Learned estimates of DFT results for known or invented materials (not first-principles results)

Task: estimate the ML-r²SCAN+U shifted to the HSE06 gap result for FeCr(AsO4)2 in P2_1/m.
Answer: onset of direct absorption at 1 per μm 3.09 eV